# Neural-network predictions for known or invented materials (not calculations)

With ML-r2SCAN, we obtain for As6 Cd4 O13 in I-43m a mean electron effective mass of 1.1 electron masses. With ML-r²SCAN+rVV10, we obtain for the (010) face of Ba3Pt2Sb3 (barium platinum antimonide) in Cmcm a surface energy of 0.6 J/m². With ML-r²SCAN+rVV10, we obtain for a two-layer TaTiS4 slab (remark: this method failed a lab check) a work of separation of 0.34 J/m². With ML-BEEF-vdW, on RPBE's structures, we obtain for the (105) face of Mn-Co compound MnCo5 in P4/mmm an adsorption energy of CO by BEEF-vdW of -1.6 eV. With ML-HSE06, we obtain for CuRuF6 (copper ruthenium fluoride) in P-1 an electronic permittivity of 2.9. Calculations on Au(111) on Li2O(110) (antifluorite structure) with ML-r²SCAN+rVV10 with HSE06 band edges yield an electron barrier of 4.3 eV. Calculations on melt-quenched amorphous Al0.55Ti0.3La0.15O1.65 with ML-r2SCAN (remark: a learned potential made the glass) yield a formation energy of -3.2 eV/atom. Calculations on the (114) face of TlCuO (thallium copper oxide) in I-4m2 with ML-r2SCAN yield a surface energy of 0.3 J/m².